A fitted model's guesses for known or invented materials (not first-principles results).

Pnma YCuS2(100) on Fd-3m Si(111) was studied in ML-r2SCAN+rVV10 with HSE06 band edges, where its valence offset (film less substrate) equals -1.31 eV.

the hexagonal CGaLuO (11-20) surface [P6₃mc, no. 186] (from the bulk band edges) was studied in ML-r²SCAN, where its ionization energy equals 4.03 eV.